Properties predicted by machine learning for materials that may not exist:

1. PbTi₁₅O₃₂ [No. 115], O–Ti exchange defect, charge: 0: ML-r2SCAN ΔE for site exchange of a nearby atom pair 7.4 eV
2. RhHg₃ [No. 65], Rh–Hg exchange defect, charge: 0: ML-r2SCAN ΔE for site exchange of a nearby atom pair 1.0 eV
3. hexagonal Sm(0001)/orthorhombic LaAsTe(001) interface: ML-r2SCAN+rVV10 with HSE06 band edges (remark: this method failed a lab check; 4f levels left out) Schottky barrier height for electrons -0.1 eV
4. La5InSi2 [I4/mcm]: ML-r2SCAN Drude plasma frequency 1.7 eV